Estimates from a network trained on simulations for real and hypothetical materials (not first-principles results):

ML-r²SCAN+rVV10 predicts that the (2-1-12) surface of Li2ReI6 in P-31m has an ionization energy of 6.1 eV.
ML-r²SCAN with HSE06 band edges predicts that TiIr in contact with InAlP<sub>2</sub>(001) (remark: this method failed a lab check) has an electron Schottky barrier of 1.0 eV.
ML-r2SCAN meta-GGA gives Mo1 N4 in P312 a K<sub>0</sub> of 83 GPa.
ML-r²SCAN+rVV10 with HSE06 band edges predicts that rubidium iodide (110) (Fm-3m) contacted by ZrMo<sub>2</sub>(110) (Fd-3m) (remark: this method failed a lab check) has an electron Schottky barrier of 0.9 eV.
ML-r2SCAN meta-GGA predicts that Al2 Co3 Sc1 in P-3m1 has a formation energy from the elements of -0.4 eV/atom.
ML-HSE06 with spin–orbit coupling predicts that the indium arsenide/In<sub>0.8125</sub>Al<sub>0.1875</sub>As<sub>0.875</sub>P<sub>0.125</sub> heterojunction, strained to AlAs<sub>0.1875</sub>P<sub>0.8125</sub> (001) (remark: this method failed a lab check) has a conduction-band offset (second layer minus the first layer) of 0.3 eV.
ML-HSE06 hybrid DFT predicts that As2 Cr2 Sc2 Se5 Si2 Te3 in P-1 has an estimated band gap E<sub>g</sub> of 0.6 eV.
ML-r2SCAN meta-GGA gives Al1 In1 Sr1 in C2/m a shear modulus G of 30 GPa.
ML-HSE06 on a learned potential's paths predicts that Ra diffusion via vacancies in O3 Ra1 Zr1 in Pnma (ion charge: 2, path: the easiest) has an activation barrier for hopping of 3.6 eV.
ML-r²SCAN+rVV10 predicts that Cu2 Pu1 Se2 in Pnma (remark: without LO-TO splitting) has a highest optical phonon frequency at Γ of 207 cm⁻¹.
ML-r2SCAN meta-GGA predicts that O8 Sc1 Ta2 Y1 in P2 has a K<sub>0</sub> of 171 GPa.
ML-r2SCAN meta-GGA predicts that Ra(ClO3)2 in Fdd2 has a K<sub>0</sub> of 27 GPa.
ML-r²SCAN+rVV10 predicts that a (30-1) slab of Be3 Cd2 Se5 in C2 has an ionization energy of 6.2 eV.
an ML model of the study of adsorption in HSE06+D4 (starting from r²SCAN's structures) gives the (102) surface of LiSiNbO5 in Pnma a HSE06+D4 adsorption energy of hydrogen of -0.2 eV.
ML-r2SCAN meta-GGA predicts that amorphous Cu<sub>54</sub>Fe<sub>15</sub>Al<sub>25</sub>P<sub>6</sub> (remark: a learned potential made the glass; the modulus is about 15% above a fully relaxed glass's) has a modulus of elasticity in tension of 107 GPa.
ML-r²SCAN+rVV10 predicts that a (131) slab of Lu1 Mg2 in Cmmm has a surface energy γ of 1.1 J/m2.
ML-r²SCAN+U+rVV10 gives Cl4 Gd1 La3 O4 in Pmm2 a K<sub>0</sub> of 77 GPa.
ML-r²SCAN+rVV10 predicts that a gold(110) contact to single-layer germanium selenide has a work of separation without relaxation of 1.1 J/m2.
ML-HSE06 hybrid DFT predicts that Cl2 Gd2 Ge1 in Pmna has an estimated band gap E<sub>g</sub> of 0.3 eV.
ML-r2SCAN meta-GGA predicts that Al22 Ni17 Si9 Ti6 Y6 in Aea2 has a shear modulus G of 92 GPa.
ML-r²SCAN+rVV10 with HSE06 band edges gives Pm-3m ScRh3(100) on Ia-3 In2O3(100) (remark: this method failed a lab check) an electron Schottky barrier of -0.4 eV.
ML-r²SCAN with HSE06 band edges predicts that ZrIr<sub>3</sub> in contact with InGaP<sub>2</sub>(001) (remark: this method failed a lab check) has an electron Schottky barrier of 0.7 eV.
ML-r²SCAN+rVV10 gives I1 In1 S4 Sb2 in C2/m a shear modulus G of 18 GPa.
ML-r²SCAN+U gives Cd2 O8 Pd3 in P-1 an electron band mass of 1.9 m₀.
ML-r2SCAN meta-GGA predicts that a (101) slab of Li5 Sm4 Y7 in I-42m has a workfunction of 3.0 eV.
ML-r2SCAN meta-GGA gives Al1 As1 Ni3 S1 in P-3m1 a shear modulus G of 28 GPa.
ML-HSE06 hybrid DFT gives a substitutional N impurity at the O site in O6 Sc1 Y3 in R-3 (remark: further charges may be stable) a transition level ε(+1/0) measured from the VBM of 1.8 eV.
ML-r²SCAN with HSE06 band edges predicts that Mg on Al's site in ScAlTeO6 in P-31c (remark: further charges may be stable) has a transition level ε(0/−1) measured from the VBM of 1.2 eV.
ML-r2SCAN meta-GGA gives a (001) slab of Be3 Hg1 I8 in Cc a surface energy γ of 0.0 J/m2.
ML-DFT (PBEsol) predicts that Na3 Nb4 O12 Sr1 in R-3c has a shear modulus G of 97 GPa.
ML-r²SCAN+rVV10 gives a lead(111) contact to single-layer platinum ditelluride a work of separation without relaxation of 0.5 J/m2.
ML-r²SCAN+rVV10 with HSE06 band edges gives monolayer ZrSe2 on Ca2N (remark: this method failed a lab check) an electron Schottky barrier of 0.1 eV.